Wherever a method is named below, the value is a machine-learned estimate of what it would give, not a calculation or measurement. Some random noise has been added.

[ML-HSE06 hybrid DFT] The binding energy of the added interstitial for the zirconium interstitial held at the Sb2V complex in diamond-cubic germanium (No. 227) (remark: all defects neutral) is 2.2 eV.
We report the ML-r2SCAN meta-GGA segregation energy (energy change on moving the dopant from inside the semiconductor to its most stable interface site) for an interface between ScTaO4 and SiGe(001) containing an extra palladium atom between lattice sites (remark: an idealized interface; a learned potential made the glass) as -1.75 eV.
When the CuPd(110)/rutile-type RuO2(100) stack with a sheet density of 7.2e14 sulfur atoms per cm² between the layers (remark: not checked against measurements) is treated with ML-r2SCAN meta-GGA, the impurity-modified work of separation is 0.5 J m-2.
Note that the ML-HSE06 hybrid DFT trap binding energy (last interstitial only, all species neutral, positive if trapped) for the complex formed when interstitial titanium joins a single PV defect in Si (silicon) is about 3.1 eV.
